Machine-learning estimates, not calculations

ML-predicted r2SCAN+rVV10 gives the LiGa(110) (Fd3̄m)/NiO(100) (Fm3̄m) interface (remark: this method failed a lab check: work of separation) a work of separation of 0.96 J/m².
ML-predicted r2SCAN+rVV10 gives the CoPt(100) (P4/mmm)/Fe(100) (Im3̄m) interface a work of separation of 3.7 J/m².